Estimates for ideal, clean interfaces

Pm-3m CoAl(110) on Pnma MoO3(100); surrogate r2SCAN+rVV10 (remark: this method failed a lab check: work of separation); work of separation per unit area: 1.6 J/m2
ThCl4(001) [I41/amd]/Sr2TiO4(001) [I4/mmm] stack; surrogate r2SCAN+rVV10; work of separation per unit area: 0.85 J/m2
HfMo2(110) [Fd-3m]/Sb2Te(0001) [P-3m1] stack; surrogate r2SCAN+rVV10; work of separation per unit area: 2.64 J/m2
Fm-3m Au(111) on Fm-3m Ir(110); surrogate r2SCAN+rVV10; work of separation per unit area: 3.28 J/m2
CaSnO3(001) (orthorhombic perovskite structure) with a Mg(0001) overlayer; surrogate r2SCAN+rVV10 (remark: this method failed a lab check: a work of adhesion's change between two substrates); interface separation energy: 3.11 J/m2
BaAg2(112) [Imma]/Ni3N(10-11) [P6322] stack; surrogate r2SCAN+rVV10; work of separation per unit area: 2.75 J/m2
P63/mmc Cr2AlC(10-10) on P63/mmc V2GaC(10-10); surrogate r2SCAN+rVV10; work of separation per unit area: 4.9 J/m2
CrO2(101) [P42/mnm]/MgTiO3(0001) [R-3] stack; surrogate r2SCAN+rVV10 (remark: this method failed a lab check: work of separation); work of separation per unit area: 1.16 J/m2
V3B2(100) [P4/mbm]/KBr(100) [Fm-3m] stack; surrogate r2SCAN+rVV10 (remark: this method failed a lab check: work of separation); work of separation per unit area: 0.79 J/m2
Fd-3m YPt2(110) on Pm-3m TiIr3(110); surrogate r2SCAN+rVV10; work of separation per unit area: 4.67 J/m2
CaAg(010) [Cmcm]/VTc(110) [Pm-3m] stack; surrogate r2SCAN+rVV10; work of separation per unit area: 2.18 J/m2
Ta2Ni(110) [I4/mcm]/V(110) [Im-3m] stack; surrogate r2SCAN+rVV10; work of separation per unit area: 5.18 J/m2